Crystal & Symmetry & Case & Theory & Result \\
\hline
beryllium selenide BeSe$_{2}$ & Pa$\bar{3}$ & (100)-oriented surface, from the bulk band edges & ML-HSE06 & EA 3.6 eV \\
Cu4Ru2Se3S5 & P-3m1 & - & ML-r²SCAN & theoretical density 5.5 g/cc \\